Surrogate-model predictions

Crystal, Theory, Remark, Interfacial work of separation [J m-2]
I4/mmm WSi2(110) on Fd-3m YIr2(100), ML-estimated r2SCAN+rVV10, -, 3.9
Pnnm PtGe2(010) on P63/mmc Lu(0001), ML-estimated r2SCAN+rVV10, -, 3.2
Pmn21 Ag3PS4(010) on P-3m1 Sm2O2S(0001), ML-estimated r2SCAN+rVV10, -, 0.6
C2/c Pd5B2(100) on C2/c Nb2O5(100), ML-estimated r2SCAN+rVV10, this method failed a lab check: work of separation, 1.9
Ag(001) on top of orthorhombic perovskite-type NaTaO3(001), ML-estimated r2SCAN+rVV10, this method failed a lab check: a work of adhesion's change between two substrates, 0.6
ZnSe(100) on top of hexagonal ZnS(10-10) [4H polytype], ML-estimated r2SCAN+rVV10, -, 0.6
Cmcm TaB(010) on P213 ZrOS(110), ML-estimated r2SCAN+rVV10, this method failed a lab check: work of separation, 2.6
Au(111) on top of PdAs2(111), ML-estimated r2SCAN+rVV10, -, 1.9
Co2FeAl(111) on top of InVO4(010), ML-estimated r2SCAN+rVV10, this method failed a lab check: work of separation, 1.9
YGe3(010) on top of ZnSe(100), ML-estimated r2SCAN+rVV10, this method failed a lab check: work of separation, 1.7
Al(110) on top of Ag2BaSnS4(001), ML-estimated r2SCAN+rVV10, this method failed a lab check: work of separation, 0.9
hexagonal MoS2(0001) on top of SrMg2As2(0001), ML-estimated r2SCAN+rVV10, -, 0.4
ScSi(001) on top of Mg(10-11), ML-estimated r2SCAN+rVV10, -, 1.4
TiSe(10-10) on top of ε-GaSe(0001), ML-estimated r2SCAN+rVV10, this method failed a lab check: work of separation, 0.2
NiMnSb(110) on top of RbO(011), ML-estimated r2SCAN+rVV10, this method failed a lab check: work of separation, 0.4
R-3m PtCoO2(0001) on P21/c MoO2(10-1), ML-estimated r2SCAN+rVV10, -, 3.6
P-3m1 TiSe2(0001) on P6/mmm YB2(11-20), ML-estimated r2SCAN+rVV10, -, 1.3
P-3m1 Sb2Te(0001) on P42/mnm RuO2(100), ML-estimated r2SCAN+rVV10, -, 0.8
R-3c Al2O3(0001) on Fm-3m Na2S(111), ML-estimated r2SCAN+rVV10, -, 2.1
SbI3(01-12) on top of KSmS2(0001), ML-estimated r2SCAN+rVV10, -, 0.3
cubic C(110) on top of ZnGeN2(010), ML-estimated r2SCAN+rVV10, -, 2.4
HfMo2(110) on top of ZrSi2(001), ML-estimated r2SCAN+rVV10, -, 4.3
Pm-3m ScPd3(111) on Pm-3m LaMg(110), ML-estimated r2SCAN+rVV10, -, 2.8
Be(0001) on top of thortveitite-type Y2Si2O7(111), ML-estimated r2SCAN+rVV10, this method failed a lab check: a work of adhesion's change between two substrates, 0.9
V6Si5(010) on top of β-Co(110), ML-estimated r2SCAN+rVV10, -, 4.6
YbSi2(10-11) on top of TmNiSb(110), ML-estimated r2SCAN+rVV10, this method failed a lab check: work of separation, 1.9
P63/mmc V2AlC(0001) on I-42d ZnCN2(110), ML-estimated r2SCAN+rVV10, this method failed a lab check: work of separation, 2.2
K(111) on top of Pt(110), ML-estimated r2SCAN+rVV10, -, 2.1
YCu5(0001) on top of cubic CsPbBr3(100), ML-estimated r2SCAN+rVV10, this method failed a lab check: work of separation, 1.2
CaI2(0001) on top of BeSiN2(010), ML-estimated r2SCAN+rVV10, -, 0.3
hexagonal Co(0001) on top of LaSe(100), ML-estimated r2SCAN+rVV10, -, 2.1
Mg3Nb6O11(11-20) on top of cubic CuI(110), ML-estimated r2SCAN+rVV10, -, 0.7